{"formula": "KB2AuS7", "sg": "#186", "xc": "ML-hybrid DFT (HSE06)", "estimated energy gap [eV]": 2.57}
{"formula": "BaCa2Sc6O12", "sg": "#174", "xc": "ML-DD-r²SCANH with spin-orbit coupling", "estimated energy gap [eV]": 5.68}
{"formula": "Ag2HgZnF4", "sg": "#121", "xc": "ML-hybrid DFT (HSE06)", "estimated energy gap [eV]": 1.94}
{"formula": "Ni2CoTi3(PO4)6", "sg": "#1", "xc": "ML-hybrid DFT (HSE06)", "estimated energy gap [eV]": 2.96}
{"formula": "RbNaO", "sg": "#129", "xc": "ML-G0W0 with spin-orbit coupling", "estimated energy gap [eV]": 4.50}
{"formula": "Ba6Fe5Ge2Mo3O24", "sg": "#107", "xc": "ML-hybrid DFT (HSE06)", "estimated energy gap [eV]": 1.27}
{"formula": "KYPtH6", "sg": "#216", "xc": "ML-hybrid DFT (HSE06)", "estimated energy gap [eV]": 2.67}
{"formula": "RbK3Ag2P2", "sg": "#6", "xc": "ML-hybrid DFT (HSE06)", "estimated energy gap [eV]": 1.80}